{"formula": "a-SiO2/a-HfO2 heterostructure with a ternary oxide interlayer of 75 cation% Al and 25 cation% Tc", "xc": "ML-r2SCAN", "remark": "a learned potential made the glass; this method failed a lab check; the HfO2 is largely crystalline", "ΔV_th [V]": 0.041}
{"formula": "a-SiO2/a-HfO2 heterostructure with a ternary oxide interlayer of 75 cation% Ce and 25 cation% Ti", "xc": "ML-r2SCAN", "remark": "a learned potential made the glass; this method failed a lab check; the HfO2 is largely crystalline", "ΔV_th [V]": -0.449}
{"formula": "amorphous SiO2/HfO2 gate stack with 3.6×10¹⁴ cations/cm² in its 50% Au–50% In oxide dipole layer", "xc": "ML-r2SCAN", "remark": "a learned potential made the glass; this method failed a lab check; the HfO2 is largely crystalline", "ΔV_th [V]": -0.445}
{"formula": "a-SiO2/a-HfO2 heterostructure with a ternary oxide interlayer of 75 cation% Li and 25 cation% Ce", "xc": "ML-r2SCAN", "remark": "a learned potential made the glass; this method failed a lab check; the HfO2 is largely crystalline", "ΔV_th [V]": -0.840}
{"formula": "a-SiO2/a-HfO2 heterostructure with a ternary oxide interlayer of 75 cation% La and 25 cation% Sm", "xc": "ML-r2SCAN", "remark": "a learned potential made the glass; this method failed a lab check; the HfO2 is largely crystalline", "ΔV_th [V]": -0.613}
{"formula": "a-SiO2/a-HfO2 heterostructure with a ternary oxide interlayer of 75 cation% Ba and 25 cation% Sn", "xc": "ML-r2SCAN", "remark": "a learned potential made the glass; this method failed a lab check; the HfO2 is largely crystalline", "ΔV_th [V]": -1.099}
{"formula": "a-SiO2/a-HfO2 heterostructure with a ternary oxide interlayer of 50 cation% S and 50 cation% Zr", "xc": "ML-r2SCAN", "remark": "a learned potential made the glass; this method failed a lab check; the HfO2 is largely crystalline", "ΔV_th [V]": -0.442}
{"formula": "a-SiO2/a-HfO2 heterostructure with a ternary oxide interlayer of 75 cation% Ti and 25 cation% V", "xc": "ML-r2SCAN", "remark": "a learned potential made the glass; this method failed a lab check; the HfO2 is largely crystalline", "ΔV_th [V]": -0.172}
{"formula": "amorphous SiO2/HfO2 with an oxide layer of 75% Y and 25% Ta", "xc": "ML-r2SCAN", "remark": "a learned potential made the glass; this method failed a lab check; the HfO2 is largely crystalline", "ΔV_th [V]": -0.284}
{"formula": "a-SiO2/a-HfO2 heterostructure with a ternary oxide interlayer of 50 cation% Ba and 50 cation% Mo", "xc": "ML-r2SCAN", "remark": "a learned potential made the glass; this method failed a lab check; the HfO2 is largely crystalline", "ΔV_th [V]": -0.851}
{"formula": "a-SiO2/a-HfO2 heterostructure with a ternary oxide interlayer of 50 cation% Ba and 50 cation% Ta", "xc": "ML-r2SCAN", "remark": "a learned potential made the glass; this method failed a lab check; the HfO2 is largely crystalline", "ΔV_th [V]": -0.784}
{"formula": "amorphous SiO2/HfO2 with an oxide layer of 50% Sr and 50% V, at 3.6×10¹⁴ cations/cm²", "xc": "ML-r2SCAN", "remark": "a learned potential made the glass; this method failed a lab check; the HfO2 is largely crystalline", "ΔV_th [V]": -0.622}
{"formula": "a-SiO2/a-HfO2 heterostructure with a ternary oxide interlayer of 50 cation% Ce and 50 cation% Ta", "xc": "ML-r2SCAN", "remark": "a learned potential made the glass; this method failed a lab check; the HfO2 is largely crystalline", "ΔV_th [V]": -0.438}
{"formula": "a-SiO2/a-HfO2 heterostructure with a ternary oxide interlayer of 75 cation% Tb and 25 cation% Y", "xc": "ML-r2SCAN", "remark": "a learned potential made the glass; this method failed a lab check; the HfO2 is largely crystalline", "ΔV_th [V]": -0.409}
{"formula": "a-SiO2/a-HfO2 heterostructure with a ternary oxide interlayer of 75 cation% Y and 25 cation% Sr", "xc": "ML-r2SCAN", "remark": "a learned potential made the glass; this method failed a lab check; the HfO2 is largely crystalline", "ΔV_th [V]": -0.636}
{"formula": "a-SiO2/a-HfO2 (Ce oxide layer, 10.9×10¹⁴ cations cm⁻²)", "xc": "ML-r2SCAN", "remark": "a learned potential made the glass; this method failed a lab check; the HfO2 is largely crystalline", "ΔV_th [V]": -0.486}
{"formula": "a-SiO2/a-HfO2 heterostructure with a ternary oxide interlayer of 50 cation% Ca and 50 cation% Ti", "xc": "ML-r2SCAN", "remark": "a learned potential made the glass; this method failed a lab check; the HfO2 is largely crystalline", "ΔV_th [V]": -0.442}
{"formula": "a-SiO2/a-HfO2 heterostructure with a ternary oxide interlayer of 75 cation% La and 25 cation% P", "xc": "ML-r2SCAN", "remark": "a learned potential made the glass; this method failed a lab check; the HfO2 is largely crystalline", "ΔV_th [V]": -0.558}
{"formula": "a-SiO2/a-HfO2 (Ge oxide layer, 3.6×10¹⁴ cations cm⁻²)", "xc": "ML-r2SCAN", "remark": "a learned potential made the glass; this method failed a lab check; the HfO2 is largely crystalline", "ΔV_th [V]": -0.060}
{"formula": "amorphous SiO2/HfO2 with an oxide layer of 50% B and 50% Sm", "xc": "ML-r2SCAN", "remark": "a learned potential made the glass; this method failed a lab check; the HfO2 is largely crystalline", "ΔV_th [V]": -0.336}
{"formula": "amorphous SiO2/HfO2 gate stack with 10.9×10¹⁴ cations/cm² in its 50% Be–50% Ho oxide dipole layer", "xc": "ML-r2SCAN", "remark": "a learned potential made the glass; this method failed a lab check; the HfO2 is largely crystalline", "ΔV_th [V]": -0.183}
{"formula": "a-SiO2/a-HfO2 heterostructure with a ternary oxide interlayer of 75 cation% Tc and 25 cation% Tb", "xc": "ML-r2SCAN", "remark": "a learned potential made the glass; this method failed a lab check; the HfO2 is largely crystalline", "ΔV_th [V]": -0.248}
{"formula": "a-SiO2/a-HfO2 heterostructure with a ternary oxide interlayer of 75 cation% Ta and 25 cation% Yb", "xc": "ML-r2SCAN", "remark": "a learned potential made the glass; this method failed a lab check; the HfO2 is largely crystalline", "ΔV_th [V]": -0.117}
{"formula": "a-SiO2/a-HfO2 heterostructure with a ternary oxide interlayer of 75 cation% Tm and 25 cation% Be", "xc": "ML-r2SCAN", "remark": "a learned potential made the glass; this method failed a lab check; the HfO2 is largely crystalline", "ΔV_th [V]": -0.208}
{"formula": "a-SiO2/a-HfO2 heterostructure with a ternary oxide interlayer of 50 cation% Lu and 50 cation% Ti", "xc": "ML-r2SCAN", "remark": "a learned potential made the glass; this method failed a lab check; the HfO2 is largely crystalline", "ΔV_th [V]": -0.091}
{"formula": "a-SiO2/a-HfO2 heterostructure with a ternary oxide interlayer of 50 cation% In and 50 cation% Ti", "xc": "ML-r2SCAN", "remark": "a learned potential made the glass; this method failed a lab check; the HfO2 is largely crystalline", "ΔV_th [V]": -0.092}
{"formula": "a-SiO2/a-HfO2 heterostructure with a ternary oxide interlayer of 50 cation% In and 50 cation% Ga", "xc": "ML-r2SCAN", "remark": "a learned potential made the glass; this method failed a lab check; the HfO2 is largely crystalline", "ΔV_th [V]": -0.038}
{"formula": "a-SiO2/a-HfO2 heterostructure with a ternary oxide interlayer of 75 cation% Y and 25 cation% Be", "xc": "ML-r2SCAN", "remark": "a learned potential made the glass; this method failed a lab check; the HfO2 is largely crystalline", "ΔV_th [V]": -0.304}
{"formula": "a-SiO2/a-HfO2 heterostructure with a ternary oxide interlayer of 50 cation% Pr and 50 cation% Ho", "xc": "ML-r2SCAN", "remark": "a learned potential made the glass; this method failed a lab check; the HfO2 is largely crystalline", "ΔV_th [V]": -0.488}
{"formula": "amorphous SiO2/HfO2 with an oxide layer of 75% Ga and 25% Y", "xc": "ML-r2SCAN", "remark": "a learned potential made the glass; this method failed a lab check; the HfO2 is largely crystalline", "ΔV_th [V]": -0.034}
{"formula": "a-SiO2/a-HfO2 heterostructure with a ternary oxide interlayer of 75 cation% Y and 25 cation% Te", "xc": "ML-r2SCAN", "remark": "a learned potential made the glass; this method failed a lab check; the HfO2 is largely crystalline", "ΔV_th [V]": -0.432}
{"formula": "a-SiO2/a-HfO2 heterostructure with a ternary oxide interlayer of 75 cation% Eu and 25 cation% Dy", "xc": "ML-r2SCAN", "remark": "a learned potential made the glass; this method failed a lab check; the HfO2 is largely crystalline", "ΔV_th [V]": -0.407}